crystal & space group & case & functional & remark & result \\
\hline
P4/nmm ThOS(001) on Fm-3m PbSe(100) & - & - & ML-r²SCAN+rVV10 with HSE06 band edges & - & valence offset (film less substrate) -1.81 eV \\
Pd$_{12}$Cu$_{8}$Cr$_{3}$V$_{2}$ & #156 & one palladium and one chromium atom with their lattice sites swapped, charge: 0 & ML-DFT-r2SCAN & - & energy to exchange two nearby atoms -0.08 eV \\
SbC$_{2}$N$_{2}$H$_{5}$F$_{6}$ & #14 & - & ML-r²SCAN+rVV10 & - & shear modulus 9.0 GPa \\
NbNa$_{7}$O$_{6}$ & #146 & one sodium and one niobium atom with their lattice sites swapped, charge: 0 & ML-DFT-r2SCAN & - & energy to exchange two nearby atoms 2.09 eV \\
Np$_{2}$Ba$_{2}$O$_{7}$ (010) surface & #36 & from the bulk band edges & ML-DFT-HSE06 & - & ionization potential 5.85 eV \\
Zn2TeS & P3m1 & (11-20) surface & ML-DFT-r2SCAN & - & ionization potential 5.39 eV \\
As$_{20}$Ga$_{29}$S$_{51}$ glass & - & - & an ML model of a learned potential & - & density 3.46 g/cm³ \\
P-1 Bi4O7(010) on P63mc ZnO(11-20), fit 2 & - & - & ML-r²SCAN+rVV10 & this method failed a lab check & work of separation 0.90 J/m² \\
crystalline AgTaN$_{2}$ in contact with a-ZrO$_{2}$, with 2 O/nm² at the interface & - & - & ML-DFT-r2SCAN & a learned potential made the glass & unrelaxed work of separation 3.20 J/m² \\
Ge$_{22}$Se$_{67}$Si$_{11}$ glass & - & - & an ML model of a learned potential & - & density 3.61 g/cm³ \\
Ti$_{3}$N$_{2}$As (0001) surface & #194 & - & ML-DFT-r2SCAN & - & work function 5.39 eV \\
Al$_{2}$Y$_{2}$Sr & #15 & - & ML-DFT-r2SCAN & - & predicted band gap 0.00 eV \\
WIrB4 & P-6m2 & - & ML-DFT-r2SCAN & - & bulk modulus 316 GPa \\
BaCr2TiO6 & Cmcm & (010) surface & ML-r²SCAN+U & - & ionization potential 2.83 eV \\
Y12Si5S28 & P1 & - & ML-DFT-HSE06 & - & predicted band gap 2.74 eV \\
Ag$_{3}$YSe$_{3}$ & #148 & - & ML-DFT-r2SCAN & - & static dielectric constant 17.6 \\
TaVRh2 & P4/mmm & - & ML-DFT-r2SCAN & - & predicted band gap 0.00 eV \\
V$_{2}$Zn$_{2}$Se$_{7}$ & #15 & antisite zinc on the vanadium sublattice (Zn$_{V}$), in the growth environment that most promotes this defect & ML-r²SCAN with HSE06 band edges & further charges may be stable & formation energy with Fermi level in mid gap 1.48 eV \\
a-Ta$_{0.7}$Lu$_{0.3}$O$_{2.2}$ deposited on GaN & - & - & ML-r²SCAN with hybrid band edges & a learned potential made the glass; this method failed a lab check & electron barrier 1.50 eV \\
Bi$_{4}$Au$_{3}$Y$_{3}$ & #220 & silicon substitutional on bismuth (Si$_{Bi}$) & ML-DFT-HSE06 & further charges may be stable & transition level above valence band (+1/0) 0.17 eV \\
AlFeF$_{5}$ & #63 & at 300 kelvin & ML-r²SCAN+U & - & isotopically pure lattice thermal conductivity 4.7 W/(m K) \\
β-Al0.75Ga1.25O3/β-Al1.5Ga0.5O3 on β-Ga2O3(010) & - & - & an ML model of a dielectric-dependent hybrid with spin–orbit coupling & this method failed a lab check & hole barrier from the first layer into the second 0.15 eV \\
Te3Ge5P6 & I-43m & interstitial B & an ML model of the study of a defect (r²SCAN, against HSE06's band edges) & further charges may be stable & defect's formation energy in mid-gap, under the growth that favours it 2.88 eV \\
amorphous Si69Ti17Al14 oxide & - & - & ML-r²SCAN+rVV10 & a learned potential made the glass & Young's modulus 68 GPa \\
In$_{2}$Ag$_{2}$SSe$_{3}$ & #5 & selenium-site vacancy (V$_{Se}$), in the growth environment that most promotes this defect & ML-r²SCAN+rVV10 with HSE06 band edges & further charges may be stable & formation energy with Fermi level in mid gap 1.57 eV \\
NbH$_{2}$/CdTe(001) interface & - & - & ML-r²SCAN with HSE06 band edges & this method failed a lab check & electron barrier 0.28 eV \\
V$_{2}$PbO$_{6}$ (10$\bar{1}$1) surface & #162 & - & ML-r²SCAN+rVV10 & - & ionization potential 6.73 eV \\
CsHf2N3 & P-3m1 & neutral N vacancy, N-rich & ML-DFT-r2SCAN & - & formation energy 3.61 eV \\
In0.5625Al0.4375P/In0.8125Al0.1875As0.6875P0.3125 on InP(110) & - & - & ML-HSE06 with spin–orbit coupling & this method failed a lab check & hole barrier from the first layer into the second -0.39 eV \\
Bi$_{2}$ReMgAs$_{3}$N$_{10}$ & #156 & - & ML-DFT-r2SCAN & - & formation energy 0.12 eV/atom \\
SnPdBa & #198 & - & ML-DFT-r2SCAN & - & bulk modulus 52 GPa \\
güggenite (MgCu$_{2}$O$_{3}$) & - & - & ML-r²SCAN+U and HSE06 & - & static dielectric constant 10.8 \\